Rough figures, taken from calculations and perturbed at random

low quartz (SiO$_2$), Al-Ga pair ($\mathrm{Al_{Si}}$–$\mathrm{Ga_{Si}}$) by approximate HSE06 => binding energy (positive if they attract) (Al_Si(-1) + Ga_Si(-1) → Al_Si–Ga_Si(-2)) -1.04 eV
bixbyite In2O3 [Ia-3], C on O's site next to Mo on In's site by approximate HSE06 (remark: a level of C_O–Mo_In may be missing) => binding energy (positive if they attract) (between neutral defects) 2.06 eV
monoclinic HfO$_2$, Si-Si pair ($\mathrm{Si_{Hf}}$–$\mathrm{Si_{Hf}}$) by approximate HSE06 (remark: some electrons of Si_Hf–Si_Hf(-4) may be the host's own; Si_Hf–Si_Hf(-4) may not be converged; some electrons of Si_Hf(-2) may be the host's own) => binding energy (positive if they attract) (Fermi level at the conduction band's bottom) -0.26 eV
β-Ga$_2$O$_3$, Cl-Ti pair ($\mathrm{Cl_{O}}$–$\mathrm{Ti_{Ga}}$) by approximate HSE06 => binding energy (positive if they attract) (Cl_O(+1) + Ti_Ga(0) → Cl_O–Ti_Ga(+1)) -0.31 eV
Si, Ge-Li pair ($\mathrm{Ge_{Si}}$–$\mathrm{Li_{i}}$) by approximate HSE06 => binding energy (positive if they attract) (Fermi level at mid-gap) -0.28 eV
wurtzite GaN [P63mc], Ca on Ga's site next to Mg on Ga's site by approximate HSE06 => binding energy (positive if they attract) (Ca_Ga(-1) + Mg_Ga(-1) → Ca_Ga–Mg_Ga(-2)) -0.26 eV
ZrHfO$_4$ [Pc, #7], vacancy-H pair ($\mathrm{v_{Hf}}$–$\mathrm{H_{i}}$), atomically ordered alloy by approximate HSE06 (remark: the host may rearrange around v_Hf–H_i(0); v_Hf(0) can rearrange into a lower defect; the host may rearrange around v_Hf(0); v_Hf can rearrange into a lower defect) => binding energy (positive if they attract) (between neutral defects) 5.07 eV